Surrogate-model predictions

diamond cubic Si (Fd-3m), Se at a site normally held by Si immediately neighbouring Cl on the Si sublattice / surrogate HSE06 / binding energy (positive if they attract) (Fermi level at the valence band's top) 0.87 eV
α-Al2O3 (R-3c), substitutional Na on the Al sublattice beside Ge on the Al site / ML-HSE06 (remark: shallow levels aren't counted) / 0/-1 thermodynamic level (from VBM) 1.13 eV
C (Fd-3m), Fe migration by the interstitial mechanism, diamond-cubic, charge +2 / ML-estimated r2SCAN / migration barrier 2.24 eV
wurtzite AlN, As at a site normally held by N as a nearest neighbour of substitutional Fe on the Al site / surrogate HSE06 / charge-conserving binding energy for As_N(+1) + Fe_Al(0) → As_N–Fe_Al(+1) 1.16 eV
β-Ga2O3, nearest-neighbour pair of Y occupying one Ga site and Si at a site normally held by Ga / estimated HSE06 / binding energy at E_F = the host's own trapped hole's level 0.1 eV
bixbyite Y2O3, substitutional sodium on the yttrium sublattice beside gallium replacing an oxygen atom / estimated HSE06 / binding energy for all-neutral constituents 5.78 eV
c-In2O3, W on the In site beside a Be_In substitution / estimated HSE06 / binding energy with pair and constituents neutral 2.91 eV
β-Si3N4, nearest-neighbour configuration of a single Ga atom replacing Si and Ti substituting for Si / surrogate HSE06 / charge-conserving binding energy for Ga_Si(-1) + Ti_Si(-1) → Ga_Si–Ti_Si(-2) -0.65 eV
bixbyite Sc2O3, C at a site normally held by O adjacent to Ga occupying one Sc site / ML-estimated HSE06 / binding energy associated with C_O(-2) + Ga_Sc(0) → C_O–Ga_Sc(-2) 0.98 eV
bulk 2H-WS2, Te substituting for S paired with Y on the W site / ML-predicted HSE06 / energy gain upon Te_S(0) + Y_W(-1) → Te_S–Y_W(-1) 0.07 eV
ZnO (P63mc), interstitial Co [0], wurtzite / ML-estimated r2SCAN / migration enthalpy 0.51 eV
hexagonal La2O3, Sc on La's site next to interstitial Na / ML-HSE06 / pair binding energy for a Fermi level at mid-gap 0.4 eV
zircon-type HfSiO4, lanthanum at a hafnium site beside carbon substituting for oxygen / estimated HSE06 / reaction energy gain for C_O(-1) + La_Hf(-1) → C_O–La_Hf(-2) -0.41 eV
zinc-blende GaAs (F-43m), Sn on Ga's site next to interstitial Ni / surrogate HSE06 / binding energy (Fermi level at the valence band's top) -0.26 eV
GaP (F-43m), +2 state of the interstitial Ni atom, zinc-blende / ML-r2SCAN / migration barrier 0.85 eV
orthorhombic Si2N2O, P_Si substitutional defect with the La_Si substitutional defect as its nearest neighbour / ML-predicted HSE06 / complex binding energy with E_F at mid-gap 1.25 eV